Properties predicted by machine learning for known or invented materials.

Calculations on a H interstitial in Sn₂Mg₅As₆ (Cc) (in the growth limit that most favours this defect) with ML-r2SCAN+rVV10 with HSE06 band edges (remark: further charges may be stable) yield an E_form (E_F at midgap) of 1.2 eV.

Calculations on interstitial H in Rb2MoO4 (C2/m) (in the growth that favours it most) with ML-r2SCAN with HSE06 band edges (remark: further charges may be stable) yield an E_form (E_F at midgap) of 0.9 eV.

Calculations on Rb on the Ba site in barium magnesium carbonate (R3̄c) (in the growth limit that most favours this defect) with ML-r2SCAN with HSE06 band edges (remark: further charges may be stable) yield an E_form (E_F at midgap) of -0.8 eV.

With ML-r2SCAN+rVV10 with HSE06 band edges, we obtain for Sb on the Te site in Sc₃Te₃PS₄ (P1̄) (in the growth limit that most favours this defect) (remark: further charges may be stable) an E_form (E_F at midgap) of 1.4 eV.

Calculations on a Pb interstitial in Ag₆SiO₈S (I4₁/amd) with an ML model of the study of a defect (r2SCAN, against HSE06's band edges) (remark: further charges may be stable) yield an E_form (mid-gap Fermi level, growth conditions favoring the defect) of 3.8 eV.

With ML-r2SCAN with HSE06 band edges, we obtain for Cl on the O site in W₈Sn₅O₂₂ (P6₃/m) (in the growth limit that most favours this defect) (remark: further charges may be stable) an E_form (E_F at midgap) of 0.9 eV.

Calculations on La on the K site in potassium triniobate (Cmcm) (in the growth limit that most favours this defect) with ML-r2SCAN with HSE06 band edges (remark: further charges may be stable) yield an E_form (E_F at midgap) of -2.5 eV.

Calculations on O on the As site in Mg₅BaAs₄ (P3̄m1) (in the growth limit that most favours this defect) with ML-r2SCAN with HSE06 band edges (remark: further charges may be stable) yield an E_form (E_F at midgap) of 1.3 eV.

Calculations on O on the Se site in CsTeSe₃ (P2₁/c) (in the growth limit that most favours this defect) with ML-r2SCAN+rVV10 with HSE06 band edges (remark: further charges may be stable) yield an E_form (E_F at midgap) of 1.0 eV.

With ML-r2SCAN+rVV10 with HSE06 band edges, we obtain for Cu on the Al site in Ga₄Al₄Sr₃Te₈Se₇ (P2) (in the growth limit that most favours this defect) (remark: further charges may be stable) an E_form (E_F at midgap) of 0.6 eV.

Calculations on interstitial C in CuGa2AsS2 (I-4m2) (in the growth that favours it most) with ML-r2SCAN with HSE06 band edges (remark: further charges may be stable) yield an E_form (E_F at midgap) of 4.0 eV.

Calculations on a H interstitial in ordered InAs₀.₂₅P₀.₇₅ (P4̄3m) (in the growth limit that most favours this defect) with ML-r2SCAN+rVV10 with HSE06 band edges (remark: further charges may be stable) yield an E_form (E_F at midgap) of 1.5 eV.

With ML-r2SCAN with HSE06 band edges, we obtain for Ag on the Y site in Y₂CaO₄ (Pnma) (in the growth limit that most favours this defect) (remark: further charges may be stable) an E_form (E_F at midgap) of 0.7 eV.

With ML-r2SCAN+rVV10 with HSE06 band edges, we obtain for Cl on Te's site in Er2MgTe4 (Fd-3m) (in the growth that favours it most) (remark: further charges may be stable) an E_form (E_F at midgap) of 0.1 eV.

With ML-r2SCAN with HSE06 band edges, we obtain for In on the Ge site in ordered Si₀.₅Ge₀.₅ (F4̄3m) (in the growth limit that most favours this defect) (remark: further charges may be stable) an E_form (E_F at midgap) of 1.1 eV.

Calculations on a H interstitial in AlBa₃F₉ (Pnma) (in the growth limit that most favours this defect) with ML-r2SCAN with HSE06 band edges (remark: further charges may be stable) yield an E_form (E_F at midgap) of 1.2 eV.